According to ML-HSE, Ca2TiO4 (Pbam) has a predicted band gap of 4.4 eV.

According to ML-HSE, AgBi2F12 (P-1) has a predicted band gap of 2.8 eV.